Within ML-r2SCAN+rVV10 with HSE06 band edges, the titanium aluminide (101)/zirconium silicate (100) interface is found to have an electron barrier height of 1.66 eV.

A neutral copper vacancy in Nb4Cu4AuCs10SbTe20 in C2, monoclinic (copper chemical potential at its upper limit) was studied in ML-r2SCAN, where its defect formation energy equals 1.15 eV.

InCs3Br6 in P42/m, tetragonal was studied in ML-HSE06, where its predicted VBM–CBM gap equals 3.84 eV.

A neutral nitrogen vacancy in NbTi2CN3 in Cmcm, orthorhombic (nitrogen chemical potential at its upper limit) was studied in ML-r2SCAN, where its defect formation energy equals 1.17 eV.